Estimated by a model fitted to DFT

ML-r2SCAN+rVV10 run on tetragonal CoSn2(101) on a trigonal Ti3O(10-11) substrate finished: work of separation = 3.38 J/m²
ML-r2SCAN+rVV10 run on P4/mmm MnIr(110) on R-3m RbNdSe2(10-14) (remark: this method failed a lab check: work of separation) finished: work of separation = 1.39 J/m²